Estimates from a network trained on simulations for real and hypothetical materials (not calculations).

We ran ML-r²SCAN on the (010) surface plane of LiBaMgAlS4 (space group Pc, monoclinic) and found that its ionization potential (IP) is 5.8 eV.

We ran ML-r²SCAN on Nb in dilute solid solution in Sn (space group I41/amd, tetragonal) and found that its impurity solution energy relative to its pure element is 1.6 eV.

When the (001) surface plane of BaNiSi (space group P4/nmm, tetragonal) is calculated with ML-r2SCAN+rVV10, the work function is 2.4 eV.

We ran ML-r²SCAN on Zr4ScIn4Co6Sn (space group R3m) and found that its shear modulus μ is 68 GPa.

When CsNbS5 (space group P21/c, monoclinic) is calculated with ML-r2SCAN+rVV10 (remark: without LO-TO splitting), the maximum zone-center phonon frequency (no LO-TO splitting) is 526 cm^-1.

We ran ML-r²SCAN on Al and Rh on each other's sites in Sc3Rh2Al (space group P4/mmm) (charge: 0) and found that its energy required to interchange two atoms on nearby lattice sites is 0.6 eV.

When the β-Al0.5In0.25Ga1.25O3/β-AlIn0.5Ga0.5O3 heterojunction grown on β-Ga2O3(001) is calculated with an ML model of a dielectric-dependent hybrid + SOC (remark: this method failed a lab check), the valence band offset of β-Al0.5In0.25Ga1.25O3 with respect to β-AlIn0.5Ga0.5O3 is 0.0 eV.

We ran an ML model of the study of a defect (r2SCAN+rVV10, against HSE06's band edges) on interstitial H in KBaNbSe4 (space group Pnma) (remark: further charges may be stable) and found that its E_form (mid-gap Fermi level, growth conditions favoring the defect) is 1.6 eV.

We ran ML-HSE on the (001) surface plane of CsThS2F (space group P21/m, monoclinic) (from the bulk band edges) and found that its ionization potential (IP) is 4.9 eV.

When Mg7FeSi8O24 (space group P-1, triclinic) is calculated with ML-r²SCAN, the B_0 is 128 GPa.

We ran ML-r²SCAN on amorphous Si22.7Al8.1Mg5.9O63.4 (remark: a learned potential made the glass) and found that its ΔE_f is -3.0 eV per atom.

We ran ML-HSE on a substitutional nitrogen impurity at the sulfur site in AgInSeS (space group Cc, monoclinic) (remark: further charges may be stable) and found that its donor level (+/0) above E_v is 0.0 eV.